compound  functional  remark  work of separation W_sep [J m⁻²]
K(110) on Mo2N(101) (anti-anatase structure)  ML-r2SCAN+rVV10  this method failed a lab check  1.04